Calculated results with some random noise added

With approximate HSE06, we obtain for H migration by the interstitial mechanism in BAs in F-43m (zinc-blende, charge +1) an energy barrier for diffusion (excluding formation) (in all three dimensions) of 0.42 eV.

With approximate r2SCAN, we obtain for the Al_Zn–V_Zn complex in the -1 charge state in zinc-blende ZnTe a kinetic barrier to long-range diffusion (in all three dimensions) of 1.87 eV.

With approximate r2SCAN, we obtain for the S_O–V_O complex in charge state +2 in BeO (wurtzite) a rate-limiting migration barrier (within the (0 0 1) plane) of 2.51 eV.

With approximate r2SCAN, we obtain for Fe_i carrying total charge 0 in BN in P63/mmc (hexagonal, unpaired electrons: 2) a diffusion barrier (within the (0 0 1) plane) of 0.74 eV.

Calculations on Zn_int in the 0 charge state in Y2O3 in Ia-3 (bixbyite) with approximate r2SCAN (remark: In r2SCAN a form with the displaced host atom further from the guest, or the host further rearranged, lies up to 0.4 eV below the lowest compact form) yield an activation energy for migration (in all three dimensions) of 0.31 eV.

Calculations on Be in interstitial configuration carrying total charge +2 in Al2O3 in R-3c (corundum) with approximate HSE06 yield a migration energy (in all three dimensions) of 1.47 eV.

Calculations on diffusing Pt interstitials [0] in Sc2O3 in Ia-3 (bixbyite) with approximate HSE06 yield a migration barrier (in all three dimensions) of 1.1 eV.

Calculations on interstitial Al with charge +3 in GeO2 in P3121 (α-quartz) with approximate r2SCAN yield a long-range migration barrier (along [0 0 1]) of 0.5 eV.

With approximate HSE06, we obtain for the interstitial Be atom, q = +2 in GaP (zinc-blende) a diffusion barrier (in all three dimensions) of 1.22 eV.

Calculations on Ga migration by the interstitial mechanism in Si3N4 in P63/m (β-phase, charge +1) with approximate HSE06 yield a hopping barrier for long-range diffusion (along [0 0 1]) of 0.01 eV.

With approximate r2SCAN, we obtain for Co migration by the vacancy mechanism in ZrN in Fm-3m (rock-salt, on Zr's site, paired with a vacancy of Zr) (remark: The lowest form has the vacancy as far from the guest as the definition allows, so they may repel, and be kept together only by the definition) an energy barrier for diffusion (excluding formation) (in all three dimensions) of 2.88 eV.

With approximate HSE06, we obtain for interstitial F atoms with charge -1 in wurtzite ZnO a migration enthalpy (within the (0 0 1) plane) of 0.92 eV.

Calculations on H interstitial carrying total charge +1 in Ga2O3 in C2/m (β-phase) with approximate r2SCAN yield an energy barrier for diffusion (excluding formation) (along [0 1 0]) of 0.15 eV.

With approximate r2SCAN, we obtain for the 0 state of Si_i in HfO2 in Pca21 (polar orthorhombic) a rate-limiting migration barrier (along [0 0 1]) of 1.11 eV.

Calculations on the +2 state of interstitial Mn atoms in SiC in P63mc (4H, unpaired electrons: 5) with approximate r2SCAN yield a migration energy (within the (0 0 1) plane) of 2.3 eV.

With approximate r2SCAN, we obtain for the Mg_Y-V_Y pair in charge state -4 in YOF (rhombohedral) (remark: 1 of the search's elastic bands or relaxations gave no result, which could hide a lower path; The guest and the vacancy have formal charges of one sign, so they may repel, and be kept together only by the definition) a migration barrier (within the (0 0 1) plane) of 2.91 eV.